Machine-learning estimates, not calculations

RuO2(100)/Ba2SnO4(001) interface by estimated r2SCAN+rVV10 (remark: this method failed a lab check: work of separation) => interface separation energy 0.6 J m⁻²
Ti(0001)/ZrPtGe(100) interface by estimated r2SCAN+rVV10 => interface separation energy 4.2 J m⁻²
Pt(111)/Ba5Nb4O15(0001) interface by estimated r2SCAN+rVV10 (remark: this method failed a lab check: work of separation) => interface separation energy 0.8 J m⁻²
Cr2AlC(0001)/NiMnSb(111) interface by estimated r2SCAN+rVV10 => interface separation energy 4.1 J m⁻²
Sc2C(0001)/LaFeO3(110) interface by estimated r2SCAN+rVV10 (remark: this method failed a lab check: work of separation) => interface separation energy 3.2 J m⁻²
ZrTe5(010)/BaO2H2(001) interface by estimated r2SCAN+rVV10 (remark: this method failed a lab check: work of separation) => interface separation energy 0.3 J m⁻²
R-3 ZnSnF6(11-20) on R-3m NaScO2(0001) by estimated r2SCAN+rVV10 => interface separation energy 0.8 J m⁻²
NdPt2(110)/TmMg(110) interface by estimated r2SCAN+rVV10 => interface separation energy 3.4 J m⁻²
LaOBr(001)/Ba2ZnO3(001) interface by estimated r2SCAN+rVV10 => interface separation energy 0.3 J m⁻²
PtIn2(110)/CaF2(110) interface by estimated r2SCAN+rVV10 (remark: this method failed a lab check: work of separation) => interface separation energy 0.4 J m⁻²
KBiS2(11-20)/RbErO2(0001) interface by estimated r2SCAN+rVV10 => interface separation energy 0.3 J m⁻²
Pm-3m Ni3Si(111) on P63/mmc BaAgSb(0001) by estimated r2SCAN+rVV10 (remark: this method failed a lab check: work of separation) => interface separation energy 0.9 J m⁻²
Ni3N(0001)/LaCuOS(101) interface by estimated r2SCAN+rVV10 (remark: this method failed a lab check: work of separation) => interface separation energy 2 J m⁻²
MgO(100)/LaSeF(10-10) interface by estimated r2SCAN+rVV10 => interface separation energy 0.5 J m⁻²
LiF(100)/VFeSb(110) interface by estimated r2SCAN+rVV10 => interface separation energy 0.4 J m⁻²
Ag2F(10-10)/Co2MnGa(110) interface by estimated r2SCAN+rVV10 => interface separation energy 2.1 J m⁻²
Ru(0001) on RuO2(100) (rutile structure) by estimated r2SCAN+rVV10 (remark: this method has passed no lab check, and failed one on pairs that react) => work of interfacial separation per unit area 2.9 J m⁻²
Fm-3m TaC(100) on Fm-3m NaCl(110) by estimated r2SCAN+rVV10 (remark: this method failed a lab check: work of separation) => interface separation energy 0.5 J m⁻²
SmRh(110)/V2AlC(0001) interface by estimated r2SCAN+rVV10 => interface separation energy 3.7 J m⁻²
Fd-3m YPt2(100) on Fm-3m Ir(110) by estimated r2SCAN+rVV10 => interface separation energy 4.5 J m⁻²
ZrGeO4(112)/TbAsO4(100) interface by estimated r2SCAN+rVV10 => interface separation energy 1.8 J m⁻²
Ba3SiO5(112)/Sc2S3(001) interface by estimated r2SCAN+rVV10 => interface separation energy 0.7 J m⁻²
rhombohedral LaAlO3(10-14)/K3AuO(110) interface by estimated r2SCAN+rVV10 => interface separation energy 0.6 J m⁻²
Nb5Si3(100)/CoSn2(101) interface by estimated r2SCAN+rVV10 => interface separation energy 2.8 J m⁻²